A fitted model's guesses for known or invented materials.

Crystal; Theory; Remark; Result
Fm-3m Rb2Te(110) on Pnma BaH2(100); ML-r2SCAN+rVV10 with HSE06 band edges; -; hole barrier from Rb2Te into BaH2 0.41 eV
PbTe(100)/Al4C3(0001) junction; ML-r2SCAN+rVV10 with HSE06 band edges; -; hole barrier from PbTe into Al4C3 0.11 eV
InSe(0001) (P-6m2)/Li3Sb(110) junction; ML-r2SCAN+rVV10 with HSE06 band edges; -; hole barrier from InSe into Li3Sb -1.20 eV
AlN(10-10)/Si(110) junction; ML-r2SCAN+rVV10 with HSE06 band edges; -; hole barrier from AlN into Si -2.73 eV
LiH(100)/cubic ZrO2(111) junction; ML-r2SCAN+rVV10 with HSE06 band edges; -; hole barrier from LiH into ZrO2 1.86 eV
4H SiC(11-20)/SiC(110) (F-43m) junction; ML-r2SCAN+rVV10 with HSE06 band edges; -; hole barrier from the film into the substrate 0.06 eV
I4mm Pb2ZrTiO6(110) [perovskite (100)] on Fd-3m Si(110), fit 2; ML-r2SCAN+rVV10 with HSE06 band edges; -; hole barrier from Pb2ZrTiO6 into Si -2.22 eV
BiOBr(001)/GaAs(111)A junction, lattice match 2; ML-r2SCAN+rVV10 with HSE06 band edges; -; hole barrier from BiOBr into GaAs -3.21 eV
P42/ncm AuBr(001) on P-3m1 CaI2(0001); ML-r2SCAN+rVV10 with HSE06 band edges; -; hole barrier from AuBr into CaI2 1.09 eV
BaMg2Bi2(0001)/orthorhombic Bi2Se3(100) junction; ML-r2SCAN+rVV10 with HSE06 band edges; -; hole barrier from BaMg2Bi2 into Bi2Se3 1.74 eV
AgAlTe2(110)/MgF2(100) junction; ML-r2SCAN+rVV10 with HSE06 band edges; -; hole barrier from AgAlTe2 into MgF2 6.22 eV
Pa-3 MgTe2(100) on Fm-3m Rb2TeCl6(111); ML-r2SCAN+rVV10 with HSE06 band edges; -; hole barrier from MgTe2 into Rb2TeCl6 1.86 eV
LiBr(100)/ScCl3(0001) junction; ML-r2SCAN+rVV10 with HSE06 band edges; -; hole barrier from LiBr into ScCl3 1.87 eV
BeF2(10-11)/BP(110) junction; ML-r2SCAN+rVV10 with HSE06 band edges; -; hole barrier from BeF2 into BP -6.36 eV
Si(100)/Cu2CdSnS4(001) junction; ML-r2SCAN+rVV10 with HSE06 band edges; -; hole barrier from Si into Cu2CdSnS4 0.27 eV
CuGaS2(110)/Ca3VN3(100) junction; ML-r2SCAN+rVV10 with HSE06 band edges; -; hole barrier from CuGaS2 into Ca3VN3 -0.77 eV
Ia-3 Dy2O3(110) on P-6c2 BaTiSi3O9(0001); ML-r2SCAN+rVV10 with HSE06 band edges; 4f levels left out; hole barrier from Dy2O3 into BaTiSi3O9 0.27 eV
orthorhombic perovskite BaTiO3(100)/LaAgO2(01-12) (R-3m) junction; ML-r2SCAN+rVV10 with HSE06 band edges; -; hole barrier from BaTiO3 into LaAgO2 -0.79 eV
Rb2Se3(010)/Ca3WO6(001) junction; ML-r2SCAN+rVV10 with HSE06 band edges; -; hole barrier from Rb2Se3 into Ca3WO6 1.75 eV
BaTe3(100)/Ga2Se3(010) junction; ML-r2SCAN+rVV10 with HSE06 band edges; -; hole barrier from BaTe3 into Ga2Se3 0.02 eV
R-3m Bi2Se3(0001) on Fd-3m C(111), fit 3; ML-r2SCAN+rVV10 with HSE06 band edges; -; hole barrier from Bi2Se3 into C 1.05 eV
BaF2(111)/Sr3V2O8(0001) junction, lattice match 2; ML-r2SCAN+rVV10 with HSE06 band edges; -; hole barrier from BaF2 into Sr3V2O8 -2.71 eV
Nb2Se9(001)/Na2Te(111) junction; ML-r2SCAN+rVV10 with HSE06 band edges; -; hole barrier from Nb2Se9 into Na2Te -0.42 eV
AlF3(01-12)/SrZnO2(001) junction; ML-r2SCAN+rVV10 with HSE06 band edges; -; hole barrier from AlF3 into SrZnO2 -3.83 eV
SrMoO4(001)/hexagonal InS(0001) junction; ML-r2SCAN+rVV10 with HSE06 band edges; -; hole barrier from SrMoO4 into InS -1.99 eV
PrAlO3(01-12)/BaSnO3(110) junction; ML-r2SCAN+rVV10 with HSE06 band edges; 4f levels left out; hole barrier from PrAlO3 into BaSnO3 0.94 eV
Pm-3m KMgF3(100) on Fm-3m LiI(100); ML-r2SCAN+rVV10 with HSE06 band edges; -; hole barrier from KMgF3 into LiI -4.42 eV
cubic C(110)/KCuO2(010) junction; ML-r2SCAN+rVV10 with HSE06 band edges; -; hole barrier from C into KCuO2 -0.82 eV
I-42m Cu2ZnGeSe4(001) on P-3m1 ZrS2(0001); ML-r2SCAN+rVV10 with HSE06 band edges; -; hole barrier from Cu2ZnGeSe4 into ZrS2 1.05 eV
SrS(100)/BiO2(111) junction; ML-r2SCAN+rVV10 with HSE06 band edges; -; hole barrier from SrS into BiO2 1.38 eV
TiO2(101) (I4_1/amd)/MoSe2(0001) junction, lattice match 2; ML-r2SCAN+rVV10 with HSE06 band edges; -; hole barrier from TiO2 into MoSe2 -2.97 eV
PbF4(001)/InAs(110) junction; ML-r2SCAN+rVV10 with HSE06 band edges; -; hole barrier from PbF4 into InAs -3.64 eV